- RuO2/GaN(10-10): ML-r²SCAN with HSE06 band edges (remark: this method failed a lab check) ΦBn 1.52 eV
- ZrRuSi/GaN(000-1): ML-r²SCAN with HSE06 band edges (remark: this method failed a lab check) ΦBn 1.07 eV